Rough figures, taken from calculations and perturbed at random

Formula & Space group & System & Theory & Binding energy for Mg_Si(-1) + Si_C(0) → Mg_Si–Si_C(-1) [eV] \\
\hline
4H-SiC & P63mc & Mg_Si-Si_C complex & approximate HSE06 & 1.08 \\